Task: estimate the ML-DFT-r2SCAN result for a (10$\bar{1}$0)-oriented CuEuSb surface (P6$_{3}$/mmc).
Answer: adsorption energy of H by r2SCAN -0.44 eV